Estimates, from a fitted model

Each compound, then its ML-estimated energy gap [eV]
KO17P2Ta4Tl3 | 3.6
BiBaS3 | 1.3
SnTe0.32Se0.68 | 0.49
ordered AgIn0.5Al0.5Se2 (I-4, No. 82) | 1.9
GaGeAsO | 1.5
In0.28Ga0.72P | 2.2
Se3Sb2O12 | 4.3
Cs6CuSe2O10 | 2.7
Te0.9Pt0.1 | 0.42
Co2C5Se0.92S0.08O5 | 3.2
Co0.2Fe0.8GeSe3 | 1.2
TlGa0.75In0.25Te2.04 | 0.9
MoDyO4Br | 2.8
Ga2HoNaS6 | 2.8
SrMg0.8Zn0.2SnSe4 | 2.0
KInTe1.9Si0.1O6 | 4.0
NbK0.3Tl0.7B2O6 | 3.5
Ca0.97Zn0.03Te | 3.7
Gd3Fe6Bi3Sb2Se21 | 0.59
Ni10Ge16B6O51 | 4.1
Cd0.926Al0.064Ga0.002Te1.008 | 1.6
FeZr0.3Mo1.7H4NO8 | 2.2
LiMg2H7Ni | 2.8
Sn4I4Ge | 1.1
Os3Mn5Ca6Se18S2 | 0.80
HfIrSb | 1.8
InSr3HoP4 | 1.4
CuGa0.8In0.2Se2 | 1.5
Mg0.2Be0.8H2 | 6.0
Hg2AgSmSe4 | 1.0
AlTlSi0.8Cr0.2O4 | 3.6
CuCe2KTe4 | 1.2